Estimates, from a fitted model

Columns: ML-estimated forbidden gap [eV]; ML-estimated volume per atom [Å³]; ML-estimated highest optical mode frequency [cm⁻¹]; ML-estimated Debye temperature θ_D [kelvin]
AlNd3O6: 5.5 14.55 710 412
Pb0.6Mn0.4Se: 0.8 25.8 168 177
BiB3O5.76S0.24: 3.8 11.84 1557 342
Be3F3Sb2Tl: 1.4 17.20 631 231
MoO8P2Sr: 1.8 13.14 1185 440
Cd3Cl4MgS2: 3.5 23.5 372 216
Ga2GeO6Pb: 3.6 12.90 871 362
OsAsSe: 1.0 17.49 343 392
Ag3S3Y: 1.8 20.9 296 216
CuIr2RbSe4: 0.46 21.8 243 185
CsHgSe3Tb: 2.4 30.9 220 152
RbCd0.85Hg0.15CO3F: 4.7 15.12 1478 284
FeTe0.04Se0.96: 0.79 19.40 277 206
AlIn7Sb8: 0.44 33.4 291 211
Ru0.9Os0.1O2: 0.50 10.44 744 552
KAsW1.94Mo0.06O9: 3.5 14.50 1090 314